Estimated by a model fitted to DFT

[ML-estimated HSE06 hybrid DFT] m-hafnium oxide, O-As pair (O_i–As_O) (remark: shallow levels aren't counted): trap level Et − Ev (-/3-) = 3.45 eV